Surrogate-model predictions for possibly hypothetical materials

With ML-r2SCAN, we obtain for Re₅Sn₆ (P6₃/mcm) a DOS at the Fermi level of 0.513 per eV per atom.
Calculations on Ir₅B (P2₁/c) with ML-r2SCAN yield a DOS at the Fermi level of 0.91 per eV per atom.
With ML-r2SCAN, we obtain for Ir₃NiPd₂ (P4/mmm) a DOS at the Fermi level of 1.19 per eV per atom.
Calculations on Y₅HfSb₆ (C2/m) with ML-r2SCAN+rVV10 yield a DOS at the Fermi level of 0.208 per eV per atom.
With ML-r2SCAN, we obtain for CuPdS₂ (Pmna) a DOS at the Fermi level of 0.338 per eV per atom.
Calculations on LaY₂TaMnSe₇ (P2/m) with ML-r2SCAN+rVV10 yield a DOS at the Fermi level of 0.168 per eV per atom.
With ML-r2SCAN, we obtain for Nb₁₂Zn₂SiRh₁₃ (I4̄2m) a DOS at the Fermi level of 0.690 per eV per atom.
Calculations on Ca₂Ir₃ZnCo₄ (P4̄m2) with ML-r2SCAN yield a DOS at the Fermi level of 0.512 per eV per atom.
Calculations on YbRh₆P₄ (P6̄) with ML-r2SCAN yield a DOS at the Fermi level of 0.695 per eV per atom.
With ML-r2SCAN, we obtain for MoRuSb2 (Imma) a DOS at the Fermi level of 0.515 per eV per atom.
Calculations on SrLa₃Ga₂ (P4mm) with ML-r2SCAN yield a DOS at the Fermi level of 0.579 per eV per atom.
With ML-r2SCAN, we obtain for Mn₃AuC (Pm3̄m) a DOS at the Fermi level of 0.315 per eV per atom.
Calculations on Tb2RhBe6Si4 (R-3m) with ML-r2SCAN yield a DOS at the Fermi level of 0.219 per eV per atom.
With ML-r2SCAN+rVV10, we obtain for Tb₁₀AgSb₄Pd (Pnma) a DOS at the Fermi level of 0.675 per eV per atom.
Calculations on GaAs₆Au₂Se₉S₂ (P4̄) with ML-r2SCAN yield a DOS at the Fermi level of 0.286 per eV per atom.
Calculations on DyRu₄Al (Cmcm) with ML-r2SCAN yield a DOS at the Fermi level of 0.86 per eV per atom.